At the ML-r2SCAN level, NiIn₂Si (space group R3̄m) shows a plasma frequency of 6.42 eV.
At the ML-r2SCAN+rVV10 level, a CuZn(110)/Sr-terminated cubic perovskite-structured SrMoO₃(001) stack (remark: this method failed a lab check) shows an interfacial cleavage energy of 1.20 J/m2.
According to ML-HSE06+D3, SrSi2S5 (space group R-3c) has an estimated VBM–CBM gap of 3.88 eV.
At the ML-HSE06 level, FrV₅Ga₂I₃Cl₁₂ (space group P2/m) shows an estimated VBM–CBM gap of 0.59 eV.